Machine-learning estimates, not calculations

compound	space group	system	theory	remark	result
zinc-blende GaSb	-	F on Sb's site next to interstitial Li	estimated HSE06	-	pair binding energy for a Fermi level at the valence band's top -0.1 eV
θ-Al2O3	-	In on Al's site next to Sr on Al's site	ML-predicted HSE06	-	binding energy of the complex formed via In_Al(0) + Sr_Al(+1) → In_Al–Sr_Al(+1) 0.06 eV
TiO2	I41/amd	F on interstitial sites in the +1 charge state, anatase	ML-estimated r2SCAN	-	activation energy for migration 1.57 eV
bixbyite In2O3	-	Ga on In's site next to interstitial C	surrogate HSE06	-	reaction energy gain for Ga_In(0) + C_i(+1) → Ga_In–C_i(+1) 0.71 eV
monoclinic HfO2	-	In_Hf-La_Hf pair	surrogate HSE06	shallow levels aren't counted	0/-2 level relative to the VBM 1.31 eV
zinc-blende GaAs	-	complex of an interstitial Mn atom and a single Si atom replacing Ga at nearest-neighbour separation	surrogate HSE06	-	binding energy (positive if they attract) (between neutral defects) 0.19 eV
fluorite CaF2	-	-2 state of substitutional Zr on the Ca sublattice diffusing with a Ca vacancy	estimated r2SCAN	-	hopping barrier for long-range diffusion 2.37 eV
wurtzite GaN	-	1NN complex of N at an interstitial site with the Co_i defect	surrogate HSE06	shallow levels aren't counted	energy of the +3/+2 transition above the valence band top 0.6 eV
SiO2	P3221	migration of interstitial Au, α-quartz, charge 0	estimated HSE06	-	hopping barrier for long-range diffusion 0.29 eV
quartz-type GeO2	-	substitutional magnesium on the germanium sublattice next to zinc replacing a germanium atom	surrogate HSE06	shallow levels aren't counted	(-1/-2) level measured from the valence band maximum 2.91 eV
Hf0.5Zr0.5O2 in hafnia's polar orthorhombic form, with Hf and Zr in alternate (001) planes	-	Ca on Hf's site next to Na on Zr's site	ML-HSE06	-	binding energy of the 0 complex 1.08 eV
tetragonal SrTiO3	-	Sb_Ti substitution next to an extra, interstitial Fe atom	ML-estimated HSE06	shallow levels aren't counted	ε(+4/+3) − E_V 1.02 eV